{"compound": "orthorhombic Ba₂In₃Sn₃Ir₄Pd₈", "space_group": "Fddd, No. 70", "method": "ML-r2SCAN", "estimated band gap Eg [eV]": 0.0}
{"compound": "rhombohedral BaScZn₁₇", "space_group": "R3m, No. 160", "method": "ML-r2SCAN", "estimated band gap Eg [eV]": 0.0}
{"compound": "monoclinic SrSnReO₅", "space_group": "C2/c, No. 15", "method": "ML-r²SCAN+U", "estimated band gap Eg [eV]": 0.9}
{"compound": "trigonal TiMn₂C₃", "space_group": "P3̄m1, No. 164", "method": "ML-r2SCAN", "estimated band gap Eg [eV]": 0.0}